Formula & Space group & Functional & Formation enthalpy [eV/atom] \\
\hline
BiGaO2(CO3) & P21/c & ML-r2SCAN+rVV10 & -1.66 \\
BaLiK₂F₆ & Immm, #71 & ML-r2SCAN+U & -3.04 \\
Rh₄MnY₂P₃ & P-4m2, #115 & ML-r2SCAN meta-GGA & -1.12 \\
C8H6AgF6N4P & Fdd2 & ML-r2SCAN+rVV10 & -0.71 \\